Estimates for ideal, clean interfaces

P63/mmc Cd(10-11) on R-3c Zr3O(11-23) was studied in estimated r²SCAN+rVV10, where its ideal work of separation equals 2.68 J m⁻².
Ce(001) on Nb2C(01−12) (anti-CdI2 structure) was studied in estimated r²SCAN+rVV10 (remark: this method has passed no lab check, and failed one on pairs that react), where its ideal work of separation equals 3.05 J m⁻².
Within estimated r²SCAN+rVV10, rhombohedral RbHoSe₂(101̄4) on SiC(110) [F4̄3m] is found to have an ideal work of separation of 1.28 J m⁻².
Within estimated r²SCAN+rVV10, P63/mmc Re(10-10) on P63/mmc Co(10-10) is found to have an ideal work of separation of 4.35 J m⁻².
Within estimated r²SCAN+rVV10, delafossite PtCoO₂(0001) on trigonal CaCd₂Sb₂(011̄1) (remark: this method failed a lab check: work of separation) is found to have an ideal work of separation of 3.13 J m⁻².
rock-salt GdSb(100) on bcc Li(110) was studied in estimated r²SCAN+rVV10, where its ideal work of separation equals 1.52 J m⁻².
trigonal SiTe₂(101̄0) on monoclinic ZnSiO₃(110) was studied in estimated r²SCAN+rVV10 (remark: this method failed a lab check: work of separation), where its ideal work of separation equals 0.33 J m⁻².
fcc Ni(100) on hexagonal NbN(101̄0) was studied in estimated r²SCAN+rVV10, where its ideal work of separation equals 3.2 J m⁻².
Within estimated r²SCAN+rVV10, cubic NbO(100) on orthorhombic Pd₃S(001) is found to have an ideal work of separation of 3.23 J m⁻².
rhombohedral Ni₃Se₂(101̄1) on rock-salt NdN(100) was studied in estimated r²SCAN+rVV10 (remark: this method failed a lab check: work of separation), where its ideal work of separation equals 1.28 J m⁻².
Within estimated r²SCAN+rVV10, cubic SrHg(110) on hexagonal CuScO₂(112̄0) (remark: this method failed a lab check: work of separation) is found to have an ideal work of separation of 1.5 J m⁻².
monoclinic CuAl(001) on orthorhombic PtGeSe(100) was studied in estimated r²SCAN+rVV10 (remark: this method failed a lab check: work of separation), where its ideal work of separation equals 1.91 J m⁻².
Within estimated r²SCAN+rVV10, orthorhombic Zr₃AlN(001) on cubic Ca(110) is found to have an ideal work of separation of 1.7 J m⁻².
CrB-type TaB(001) on orthorhombic CaSO₄(001) was studied in estimated r²SCAN+rVV10 (remark: this method failed a lab check: work of separation), where its ideal work of separation equals 0.84 J m⁻².
Within estimated r²SCAN+rVV10, R-3c AlF3(11-20) on P21/c HfO2(10-1) is found to have an ideal work of separation of 1.78 J m⁻².
Within estimated r²SCAN+rVV10, antifluorite Rh₂P(111) on rhombohedral YI₃(0001) (remark: this method failed a lab check: work of separation) is found to have an ideal work of separation of 0.48 J m⁻².